Compound	Space group	Theory	Estimated E_g [eV]
Hf4Cr2Al3C3	P-3m1	ML-r2SCAN meta-GGA	0.00